Surrogate-model predictions

1. 4H-silicon carbide [P63mc, No. 186], phosphorus-lithium pair (P_Si–Li_i): surrogate hybrid DFT (HSE06) (remark: shallow levels aren't counted) transition level above valence band (+2/0) 2.4 eV